Compound, Symmetry, Method, Static dielectric constant
Ba2InO3Br, P4/nmm, ML-DFT (r2SCAN), 19
silver magnesium fluoride AgMg2F5, "Cmcm, orthorhombic", ML-r2SCAN0, 5.5